formula & space group & system & functional & ionization energy [eV] \\
\hline
CaVO3 & P21 & (101) surface, from the bulk band edges & ML-hybrid DFT (HSE06) & 5.70 \\